A fitted model's guesses for materials that may not exist:

When a monoclinic Ta$_{11}$CoSi$_{24}$(110) slab (C2) is calculated with ML-DFT-r2SCAN, the surface energy per unit area is 2.09 J/m^2.
We ran ML-DFT-r2SCAN on the (10-11) surface of Sc7O6N3 (P-31m) and found that its surface energy per unit area is 1.29 J/m^2.
We ran ML-DFT-r2SCAN on the (010) surface of KVO3·H2O (Pna21) and found that its surface energy per unit area is 0.28 J/m^2.
We ran ML-DFT-r2SCAN on the (001) surface of Sc3As2Mg (Immm) and found that its surface energy per unit area is 0.96 J/m^2.